Surrogate-model predictions (not simulated directly)

KBiCuBr$_6$ [C2, no. 5]
functional: ML-HSE06
estimated VBM–CBM gap: 2.00 eV

CuW$_3$(PO$_4$)$_4$ [Pm, no. 6]
functional: ML-HSE06
estimated VBM–CBM gap: 0.74 eV

CePuCl$_6$ [P$\bar{6}$, no. 174]
functional: ML-HSE06
estimated VBM–CBM gap: 3.27 eV

Sr$_4$Al$_8$CdTeO$_{18}$ [P42$_1$2, no. 90]
functional: ML-G0W0 with spin-orbit coupling
estimated VBM–CBM gap: 4.76 eV